Output of a DFT surrogate for known or invented materials (not simulated directly)

Within ML-HSE06, ordered Ga₀.₇₅Al₁.₂₅O₃ in P1̄, No. 2 is found to have a predicted band gap of 5.63 eV. YCdSnSbO7 in Imma was studied in ML-r²SCANh, where its εs equals 17.4. ordered Sr₄MnGe₀.₅Si₂.₅Al₂O₁₄ in P4̄, No. 81 was studied in ML-r2SCAN, where its ε∞ equals 2.90. a (105)-oriented Fe₂Pd₉In surface in P4/mmm, No. 123 was studied in ML-r2SCAN, where its work function Φ equals 4.79 eV. Within ML-r²SCAN with HSE06 band edges, substitutional Pm on the Mg site (PmMg) in Mg₂ZnP₂ in P3m1, No. 156 (remark: further charges may be stable; 4f levels left out) is found to have a (+/0) defect level above the top of the valence band of 1.58 eV. Within ML-r2SCAN, a (101)-oriented CaMgIr surface in Pnma, No. 62 is found to have a work function Φ of 2.89 eV. Within an ML model of a dielectric-dependent hybrid with spin–orbit coupling, the junction between KTaO₃ and BaSnO₃, pseudomorphic on BaSnO₃(001) (remark: this method failed a lab check) is found to have a conduction band discontinuity ΔEc (positive if higher in BaSnO₃) of -0.83 eV. GeSi6C7 in P-31c was studied in ML-r²SCANh, where its εs equals 10.3.